Properties predicted by machine learning for real and hypothetical materials (not calculations):

With ML-r²SCAN+rVV10, we obtain for the HfTe2–single-layer WSSe (Se side down) interface an ideal work of separation (unrelaxed) of 0.27 J/m². With ML-r²SCAN+rVV10, we obtain for the ZrSiS–single-layer ZrS2 interface an ideal work of separation (unrelaxed) of 0.27 J/m².